Estimates from a network trained on simulations for real and hypothetical materials (not simulated directly):

Q: What does ML-r2SCAN+U shifted to the HSE06 gap give for Hg2FeTaO6 (mercury iron tantalum oxide) (P2_1/m, No. 11)?
A: The energy at which direct absorption first reaches 1 per micrometre is 2.99 eV.

Task: estimate the ML-r2SCAN+U shifted to the HSE06 gap result for CoB4O7 (Cmcm).
Answer: energy at which direct absorption first reaches 1 per micrometre 5.33 eV

Task: estimate the ML-r2SCAN shifted to the HSE06 gap result for Ba5Nd3F19 (barium neodymium fluoride) (R3m, No. 160).
Answer: energy at which direct absorption first reaches 1 per micrometre 8.96 eV

Q: What does ML-r2SCAN shifted to the HSE06 gap give for Cs2AcF5 (P-1)?
A: The energy at which direct absorption first reaches 1 per micrometre is 8.14 eV.

Q: What does ML-r2SCAN+rVV10 shifted to the HSE06 gap give for PtF4 (platinum tetrafluoride) (C2, No. 5)?
A: The energy at which direct absorption first reaches 1 per micrometre is 3.39 eV.

Task: estimate the ML-r2SCAN shifted to the HSE06 gap result for K2Ba3F8 (potassium barium fluoride) (C2/m, No. 12).
Answer: energy at which direct absorption first reaches 1 per micrometre 8.30 eV

Task: estimate the ML-r2SCAN+rVV10 shifted to the HSE06 gap result for NaWS4 (sodium tungsten sulfide) (P2, No. 3).
Answer: energy at which direct absorption first reaches 1 per micrometre 2.08 eV

Task: estimate the ML-r2SCAN shifted to the HSE06 gap result for CsTi2SbO6 (P-1).
Answer: energy at which direct absorption first reaches 1 per micrometre 4.21 eV